Surrogate-model predictions

compound  space group  case  theory  result
4H-SiC  P63mc  beryllium replacing a silicon atom next to a Se_Si substitution  surrogate HSE06  binding energy at E_F = mid-gap 2.04 eV
wurtzite GaN  P63mc  substitutional lanthanum on the gallium sublattice beside chlorine in place of one nitrogen atom  ML-predicted HSE06  binding energy (positive if they attract) (Cl_N(+2) + La_Ga(0) → Cl_N–La_Ga(+2)) 0.24 eV